Formula  Space group  Method  Remark  Highest-frequency Γ mode without LO–TO splitting [cm⁻¹]
PdCr2O6  Pnnm  ML-r2SCAN+U  without LO-TO splitting  720
BiZrTaO6  P-31c  ML-r2SCAN meta-GGA  without LO-TO splitting  730
Ca3MgAsP3Se12  R-3  ML-r2SCAN+rVV10  without LO-TO splitting  453
TmCuTe2  P42/mnm  ML-r2SCANh  without LO-TO splitting  172
Ca5Al2Sn5Au7  P-1  ML-r2SCAN meta-GGA  without LO-TO splitting  251
La4As3S  Cmmm  ML-r2SCAN meta-GGA  without LO-TO splitting  205
Th2TiO6  C2/c  ML-r2SCAN meta-GGA  without LO-TO splitting  788
ZrPdSb2  P4/nmm  ML-r2SCAN+rVV10  without LO-TO splitting  199
BaFe4O8  P1  ML-r2SCAN+U  without LO-TO splitting  694
Ba2YCu5S6  C2/m  ML-r2SCAN meta-GGA  without LO-TO splitting  354
TaCu3SbO8  P31  ML-r2SCAN+U  without LO-TO splitting  816
Nb2IrC  Pmc21  ML-r2SCAN meta-GGA  without LO-TO splitting  644
PbZrMoO6  R3m  ML-r2SCAN meta-GGA  without LO-TO splitting  880
Ba3CdPtO6  R-3c  ML-r2SCAN meta-GGA  without LO-TO splitting  574
YCuZn2Te4  R3m  ML-r2SCAN+rVV10  without LO-TO splitting  210
barium molybdate  I41/a  ML-r2SCAN meta-GGA  without LO-TO splitting  906
Sb4TeSe5  P2/m  ML-r2SCAN+rVV10  without LO-TO splitting  204
Ni2(O3)(SO4)  Pmn21  ML-r2SCAN+U  without LO-TO splitting  1230
C13H13ClN4O  P-1  ML-r2SCAN meta-GGA  without LO-TO splitting  3224
RbCaI3  Pnma  ML-r2SCAN+rVV10  without LO-TO splitting  192
LaNdCuO4  I4/mmm  ML-PBEsol+U  without LO-TO splitting  583
Cs2RbAs2  C2/c  ML-r2SCAN+rVV10  without LO-TO splitting  225
LuY5N6  C2/m  ML-r2SCAN meta-GGA  without LO-TO splitting  546
Sc14Os3Te8  P4/mnc  ML-r2SCAN meta-GGA  without LO-TO splitting  306
Ba2Zn(OH)6  P21/c  ML-r2SCAN meta-GGA  without LO-TO splitting  3775
InCu4Bi9Pd8  Pnn2  ML-r2SCAN meta-GGA  without LO-TO splitting  187
Li6FeCl8  I4/mmm  ML-r2SCAN+U  without LO-TO splitting  359
V6AlSb  Pm-3  ML-r2SCAN meta-GGA  without LO-TO splitting  333
Nb2PdS5  C2/m  ML-r2SCAN meta-GGA  without LO-TO splitting  422
Ca2OSe  Pmmn  ML-r2SCAN meta-GGA  without LO-TO splitting  464
TiAl3InS6  P21/c  ML-r2SCAN meta-GGA  without LO-TO splitting  513
Na2SnBeI3Br3  P21/m  ML-r2SCAN+rVV10  without LO-TO splitting  532